{"compound": "Co72P21Ga7 metallic glass", "method": "ML-r2SCAN", "remark": "a learned potential made the glass", "density [g/cm³]": 8.05}
{"compound": "a-Si22Sb4Te41Se33", "method": "ML-r2SCAN+D3", "remark": "a learned potential made the glass", "formation energy [eV/atom]": -0.14}
{"compound": "Gd2O2(CN2)", "space_group": "P-3m1", "system": "(01-11) surface", "method": "ML-r2SCAN", "surface energy [J/m²]": 0.75}
{"compound": "Bi3N4Rh", "space_group": "P4/mmm, no. 123", "method": "ML-r2SCAN", "formation energy [eV per atom]": 0.26}
{"compound": "MgAg/AlGaN2 (0001) metal-semiconductor junction", "method": "ML-r2SCAN with HSE06 band edges", "remark": "this method failed a lab check", "electron barrier [eV]": 1.82}
{"compound": "bilayer of BaAs2F12", "method": "ML-r2SCAN+rVV10", "remark": "this method failed a lab check", "work of separation [J/m²]": 0.232}
{"compound": "AlMg2AgS4", "space_group": "I-4, no. 82", "system": "temperature: 300", "method": "ML-r2SCAN", "mean lattice thermal conductivity with one isotope of each element at 300 K by the Boltzmann equation in r2SCAN [W/(m K)]": 3.2}
{"compound": "YZn12/3C-SiC (110) metal-semiconductor junction", "method": "ML-r2SCAN with HSE06 band edges", "remark": "this method failed a lab check", "electron barrier [eV]": 0.76}
{"compound": "Ca2BaO3", "space_group": "P-3m1, no. 164", "method": "ML-HSE06", "electronic permittivity": 3.54}
{"compound": "Sn2O5S", "space_group": "P-421c, no. 114", "system": "Al_Sn center", "method": "ML-r2SCAN with HSE06 band edges", "remark": "further charges may be stable", "transition level above valence band (0/-1) [eV]": 3.16}
{"compound": "Ag4CaGe2TeSe4S2", "space_group": "P3, no. 143", "method": "ML-r2SCAN+rVV10", "remark": "without LO-TO splitting", "highest zone-center phonon [cm⁻¹]": 359}
{"compound": "ordered Mg0.5Zn0.5AlCrO4", "space_group": "P1, no. 1", "system": "(1 0 2) slab", "method": "ML-r2SCAN+U", "surface energy [J/m²]": 1.73}
{"compound": "SnO2 (110)/TlAsS2 (001)", "method": "ML-r2SCAN+rVV10", "remark": "this method failed a lab check", "work of separation [J/m²]": 0.73}
{"compound": "TiTe2/ML BiOCl junction", "method": "ML-r2SCAN+rVV10 with HSE06 band edges", "remark": "this method failed a lab check", "electron barrier [eV]": 0.31}
{"compound": "GaSb/In0.5625Al0.0625Ga0.375As heterojunction, strained to InP (110)", "method": "ML-HSE06+SOC", "remark": "this method failed a lab check", "electron barrier from the first layer into the second [eV]": -0.67}
{"compound": "Fe37Ti49Co14 metallic glass", "method": "ML-r2SCAN", "remark": "a learned potential made the glass; the modulus is about 15% above a fully relaxed glass's", "Young's modulus [GPa]": 114}
{"compound": "Ca4K2CsBr9Cl2", "space_group": "P-62c, no. 190", "method": "ML-r2SCAN+rVV10", "predicted band gap [eV]": 5.05}
{"compound": "Ba3Sn2", "space_group": "P4/mbm", "system": "(110) surface", "method": "ML-r2SCAN", "work function [eV]": 2.16}
{"compound": "Ba2K4O5", "space_group": "P-1, no. 2", "method": "ML-r2SCAN+rVV10", "predicted band gap [eV]": 2.25}
{"compound": "BaNaN", "space_group": "Pnma, no. 62", "system": "(0 0 1) slab", "method": "ML-r2SCAN", "ionization energy [eV]": 1.76}
{"compound": "GaSr2SiP", "space_group": "P21/m, no. 11", "system": "Mg_Ga center, in the growth limit that most favours this defect", "method": "ML-r2SCAN+rVV10 with HSE06 band edges", "remark": "further charges may be stable", "formation energy with Fermi level in mid gap [eV]": 0.97}
{"compound": "Mg4PdRh6As6", "space_group": "I-4m2", "system": "(111) surface", "method": "ML-RPBE", "adsorption energy of H by RPBE [eV]": -0.27}
{"compound": "monolayer ZrSe3 on Ca2N", "method": "ML-r2SCAN+rVV10", "unrelaxed work of separation [J/m²]": 2.64}
{"compound": "PbSc2S4O12", "space_group": "P-1, no. 2", "method": "ML-r2SCANh", "static dielectric constant": 12.8}